LuSiBi [P-3m1] by ML-r2SCAN meta-GGA => electrical resistivity at 300 K 35 uOhm cm
Pb2(SO4)F2 [C2/c], Ba on Pb's site, in the growth that favours it most by ML-r2SCAN with HSE06 band edges (remark: further charges may be stable) => formation energy ΔE_f with the Fermi level at the center of the bandgap 0.2 eV
interface between gold(111) and FeB-type titanium monosilicide (210) by ML-r2SCAN+rVV10 (remark: this method failed a lab check) => W_sep 2.5 J/m²
AlZnMg2Si2As5Se [P1] by ML-HSEsol => static dielectric constant 10
Ac2SiO5 [P2_1/c], O_Si + Si_O antisite pair, charge: 0 by ML-r2SCAN meta-GGA => E_f (close antisite pair) 9.9 eV
Ca5RhGa6 [Immm] by ML-r2SCAN meta-GGA => E_form -0.5 eV per atom
tetragonal Nb3B2(100) on titanium dioxide (100) (P4_2/mnm) by ML-r2SCAN+rVV10 with HSE06 band edges (remark: this method failed a lab check) => Schottky barrier to the conduction band 0.5 eV
vanadium disilicide on a cadmium selenide (0001) substrate by ML-r2SCAN meta-GGA => interface energy 1.5 J/m²
AlAs0.625P0.375–Zn0.375Cd0.1875Mg0.4375Se heterointerface on a (001) Zn0.625Cd0.375Se substrate by ML-HSE06 + SOC (remark: this method failed a lab check) => barrier height for electrons going from AlAs0.625P0.375 to Zn0.375Cd0.1875Mg0.4375Se 0.0 eV
(Al0.7Sc0.3)2O3 glass by ML-r2SCAN+rVV10 (remark: a learned potential made the glass) => elastic modulus 145 GPa
NiZr2Si3 [P4/mmm], (111) face by ML-r2SCAN meta-GGA => surface energy σ 1.7 J/m²
Ni2FeIn6Al2MnO18 [Pnma], (101) face by an ML model of the study of adsorption in HSE06+D4 (starting from r2SCAN's structures) => CO adsorption energy (HSE06+D4) -1.1 eV
WPdDy [P-62m] by ML-r2SCAN meta-GGA => bulk elastic modulus 143 GPa
crystalline Zr3CuN4 on amorphous HfO2 by ML-r2SCAN meta-GGA (remark: a learned potential made the glass) => ideal work of separation with unrelaxed surfaces 2.2 J/m²
Pbcn MgTe2O5(110) on P3121 Se(10-10) by ML-r2SCAN+rVV10 (remark: this method failed a lab check) => W_sep 0.3 J/m²
Au5Y4Ba [P4/mmm], neutral gold vacancy, gold chemical potential at its upper limit by ML-r2SCAN meta-GGA => defect formation energy 1.8 eV
Y2KSbTe2 [P-3m1], temperature: 300 by ML-r2SCAN+rVV10 => isotopically pure average lattice thermal conductivity at 300 K (r2SCAN, BTE) 4 W m-1 K-1
IrTbGe [Pnma], (210) face by ML-r2SCAN meta-GGA => surface energy σ 1.4 J/m²
InBa2F7 [P4/mbm] by ML-HSE06 hybrid DFT => predicted E_g 7.1 eV
Ca2MgC3O9 [P2_12_12_1], Ca_Mg + Mg_Ca antisite pair, charge: 0 by ML-r2SCAN meta-GGA => E_f (close antisite pair) 0.9 eV
NiMo2ScSi [P4mm] by ML-r2SCAN, quasi-harmonic to first order => direction-averaged linear expansion coefficient α_L(300 K) computed with the r2SCAN functional 7 ×10⁻⁶ K⁻¹
copper(110)/1L lead iodide by ML-r2SCAN+rVV10 with HSE06 band edges (remark: this method failed a lab check) => Schottky barrier to the conduction band -0.2 eV
ScBi3Se6 [R-3] by ML-r2SCAN+rVV10 => isotopically pure average lattice thermal conductivity at 300 K (r2SCAN, BTE) 1.0 W m-1 K-1
Na2FrSbS4 [I-42m], (101) face by ML-r2SCAN+rVV10 => surface energy σ 0.3 J/m²